Every entry in this file is a machine-learned estimate of what the listed functional would return, not a calculated or measured result. Some random noise has been added.

For one Ti atom in an interstitial position at the Nb3Sn (relaxed from COD 1523423)/Si(110) interface (remark: an idealized interface), the interfacial segregation energy expected from ML-r²SCAN is about -2.6 eV.
ML-r²SCAN puts the interface segregation energy (referenced to the dopant inside the semiconductor, negative if the best interface site attracts it) for the Al_i defect at the interface that Si(110) forms with Pd (fcc) (remark: an idealized interface) at -3.39 eV.
With ML-r²SCAN, the interface segregation energy (referenced to the dopant inside the semiconductor, negative if the best interface site attracts it) for an extra W atom between lattice sites at the plane of contact between amorphous Y2Zr2O7 and Si3Ge(001) (remark: an idealized interface; a learned potential made the glass) is about 0.00 eV.
Modelling the (Ta_i–Ta_i) defect complex in ZnTe (zinc telluride) with ML-HSE, one finds that the E_b (energy cost of separating the pair) for neutral defects is 1.8 eV.
Estimated dopant segregation energy (best interface site relative to the semiconductor interior, negative if the interface is preferred) for an interstitial Mo atom at the interface between amorphous Ta0.7Ga0.3O2.2 and Si(100) (remark: an idealized interface; a learned potential made the glass) (ML-r²SCAN): -0.3 eV.
ML-HSE | Ge on Si's site next to S on Si's site in diamond cubic Si (Fd-3m) | E_b for neutral defects (isolated defects minus complex) | 0.5 eV
Note that the ML-HSE binding energy (positive if they attract) (between neutral defects) for Pd on Si's site next to interstitial F in zinc-blende SiGe (F-43m, an ordered alloy) is 1.2 eV.
The short answer is that the ML-HSE capture energy (drop in energy on adding one neutral interstitial to the neutral cluster) for the defect in diamond-cubic Ge made by adding one Ti atom in an interstitial position to a vacant site bordered by two Te in substitutional positions is about 2.0 eV.
Modelling the complex formed by sulfur substituting for phosphorus and a sodium interstitial (S(P)–Naᵢ) in ZB indium(III) phosphide with ML-HSE, one finds that the Eb for neutral pair from neutral constituents (positive = bound) is 0.5 eV.
Our ML-HSE estimate of the binding energy (positive if they attract) (between neutral defects) for the Ni–Zn complex (Ni_i–Zn_i) in zinc-blende CdTe is 1.2 eV.
In ML-r²SCAN, the segregation energy (dopant energy at the best interface site minus that inside the semiconductor) associated with Al on Si(110) with the Ge_Si substitutional defect at the interface (remark: an idealized interface) is 0.2 eV.
The entry for the vacancy-centred Be3MgV cluster in α-germanium records the ML-HSE cluster binding energy (isolated neutral vacancy and dopants minus the neutral cluster) as 2.76 eV.
Within the ML-r²SCAN approximation, the bulk-to-interface segregation energy for the Na_i defect at the buried interface of Zr5Si3-covered Si(111) (remark: an idealized interface) takes the value -0.47 eV.
For a layer of Sn(100) on a substrate of Mo-terminated Mo2B(001) (CuAl2 structure) with Mn at 3/4 monolayer coverage sandwiched between them (remark: not checked against measurements), we find the ML-r²SCAN relaxed work of separation (cost per unit area of detaching the film, with the impurity on the more favourable face) to be about 2.7 J/m2.
The predicted Eb (positive means attraction) for neutral defects for interstitial Ag neighboring interstitial vanadium in cubic zinc telluride, using ML-HSE, is 0.6 eV.
